Estimates from a network trained on simulations for materials that may not exist:

Q: What does ML-r2SCAN+D3 give for germanium-arsenic-selenium glass (6 at.% Ge, 15 at.% As and 79 at.% Se) (remark: a learned potential made the glass)?
A: The per-atom formation energy is 0.00 eV atom⁻¹.